Estimated by a model fitted to DFT

ML-estimated r2SCAN meta-GGA run on SiO2 (P3221), Cr migration by the interstitial mechanism, α-quartz, charge +1 finished: migration barrier = 0.4 eV
surrogate HSE06 hybrid DFT run on theta-Al2O3 (C2/m), B on Al's site next to Mg on Al's site finished: association energy (B_Al⁺ + Mg_Al⁻ ⇌ (B_Al-Mg_Al)⁰, positive means attraction) = 0.85 eV
estimated HSE06 hybrid DFT run on α-GaN, Cr_i-Si_Ga (remark: shallow levels aren't counted) finished: (2+/3+) CTL above the VBM = 1.09 eV
ML-HSE06 hybrid DFT run on cubic Sc2O3 (Ia-3), Zn_Sc-Sb_Sc finished: association energy (Sb_Sc²⁺ + Zn_Sc⁺ ⇌ (Sb_Sc-Zn_Sc)³⁺, positive means attraction) = -0.14 eV